Estimates, from a fitted model

ML-estimated band gap [electron volts]:
SrTl4Se3: 1.1
NaHo0.25Tb0.75S2: 3.6
K1.05Rb0.2Bi7.25Pb3.5Se15: 0.48
LaCsSiS4: 4.0
Pt2NbO8: 1.8
Ce2Si3Br3N5: 3.1
DySbS4: 1.9
TmSbW2O9: 3.4
ZnGeSb2: 0.54
V1.3Mo0.7PdSe6: 0.66
CsAsSe4: 1.8
FeLuRb2Te4: 0.8
Al3Sr2Se5O18: 5.3
Sr3Bi1.06N0.194P0.776O0.05: 0.9
WS1.28Se0.72: 1.9
Al2Te1.8O1.2: 2.8
Mg0.95Mn0.05CdSn2P4: 1.5
Lu0.4Pr0.6VO4: 3.4
NbAgP2S6: 1.5
Li2MgSn2.7Ge0.3S8: 2.2
Cd2Si: 0.51
Zn0.05Ga0.9Sb0.95Te0.1: 0.76
CuIn2P0.8Pt0.2Se2: 1.1
NaIn0.95Sc0.05SnS4: 2.3